Hf6FeTe2 (Pmma)
functional: ML-r2SCAN
Drude plasma frequency: 2.55 eV

AgYSnS4(011) (Imma)
functional: ML-r2SCAN
surface energy σ: 0.47 J/m^2